Estimated by a model fitted to DFT

When the sulfur-hydrogen pair ($\mathrm{S_{C}}$–$\mathrm{H_{i}}$) in 3C-SiC (No. 216) is calculated with ML-HSE06, the E$_{bind}$ (isolated defects minus complex) for $\mathrm{S_{C}}^{2+}$ + $\mathrm{H_{i}}^{+}$ ⇌ ($\mathrm{S_{C}}$–$\mathrm{H_{i}}$)$^{3+}$ is -0.88 eV.